Estimates for ideal, clean interfaces

Crystal; Theory; Remark; Ideal work of separation [J/m2]
ScPt3(100) grown on ThSe2(100); surrogate r2SCAN+rVV10; this method failed a lab check: work of separation; 1.67
P63/mmc Ta2GaC(0001) on R-3c RhF3(0001); surrogate r2SCAN+rVV10; this method failed a lab check: work of separation; 5.04
LaMg2(100) grown on CsAu(100); surrogate r2SCAN+rVV10; this method failed a lab check: work of separation; 1.39
P63/mmc Ti2InN(0001) on R-3m B6O(01-12); surrogate r2SCAN+rVV10; this method failed a lab check: work of separation; 4.47
P213 CoSi(110) on Pm-3n Nb3Te(110); surrogate r2SCAN+rVV10; -; 4.97
In(101) grown on ZrSi(001); surrogate r2SCAN+rVV10; -; 1.64
Pm-3m ScPt3(111) on I41/amd YSi2(001); surrogate r2SCAN+rVV10; -; 3.22
P-3m1 Pr2O2S(0001) on Pbam Pb3O4(110); surrogate r2SCAN+rVV10; -; 0.74
Mo2B(211) grown on tetragonal PbTiO3(100); surrogate r2SCAN+rVV10; this method failed a lab check: work of separation; 2.19
tetragonal MoO2(001) grown on SrS(100); surrogate r2SCAN+rVV10; this method failed a lab check: work of separation; 0.88
rutile-structured RuO2(100) with a CoAl(110) overlayer; surrogate r2SCAN+rVV10; this method has passed no lab check, and failed one on pairs that react; 3.17
K3Sb(0001) grown on Na2S(111); surrogate r2SCAN+rVV10; -; 0.31
Zr5Te4(110) grown on TiW(110) [bcc (110)]; surrogate r2SCAN+rVV10; -; 2.18
FeNi3(100) grown on SnO2(100); surrogate r2SCAN+rVV10; this method failed a lab check: work of separation; 2.61
Ag3PS4(010) grown on Ca2PI(0001); surrogate r2SCAN+rVV10; -; 0.25
Ru7B3(10-10) grown on ScNbO4(010); surrogate r2SCAN+rVV10; this method failed a lab check: work of separation; 1.33
CoGa(110) grown on Pt3Ge2(100); surrogate r2SCAN+rVV10; -; 2.98
Ir(100) grown on TlInSe2(110); surrogate r2SCAN+rVV10; this method failed a lab check: work of separation; 2.33
Cu6Sn5(001) grown on HfSiS(001); surrogate r2SCAN+rVV10; -; 0.7
anti-CdI2-structured Ta2C(01−11) with a Mg(0001) overlayer; surrogate r2SCAN+rVV10; this method has passed no lab check, and failed one on pairs that react; 2.49
Fm-3m Co2FeAl(110) on Pm-3m ScF3(110); surrogate r2SCAN+rVV10; this method failed a lab check: work of separation; 0.66
Mo3B2(100) grown on HfH2(101); surrogate r2SCAN+rVV10; -; 3.48
Ga(010) on Y2Si2O7(110) (thortveitite structure); surrogate r2SCAN+rVV10; this method failed a lab check: a work of adhesion's change between two substrates; 0.73
Ge(111) grown on TlBiS2(0001); surrogate r2SCAN+rVV10; -; 0.6
ZrS(001) grown on tetragonal HfO2(001); surrogate r2SCAN+rVV10; this method failed a lab check: work of separation; 1.82
Nb(110) grown on bcc W(100); surrogate r2SCAN+rVV10; -; 5.31
Fm-3m Co2MnSn(110) on Pnnm PtGe2(101); surrogate r2SCAN+rVV10; -; 2.81
Pnma Cr3C(001) on Ibam Ba2ZnAs2(110); surrogate r2SCAN+rVV10; this method failed a lab check: work of separation; 1.57
FePd(101) grown on CuAu(110); surrogate r2SCAN+rVV10; -; 3.03
Pd3Sn(100) grown on LaTe(100); surrogate r2SCAN+rVV10; -; 2.61
YGa2(10-11) grown on FeRh(100); surrogate r2SCAN+rVV10; -; 3.03
P4/mmm MnGa(001) on Pnma SnSe(100); surrogate r2SCAN+rVV10; this method failed a lab check: work of separation; 1.56